Estimated by a model fitted to DFT

[estimated r2SCAN] monoclinic HfO2, Te substituting O and migrating via a O vacancy with charge +2: migration barrier = 2.96 eV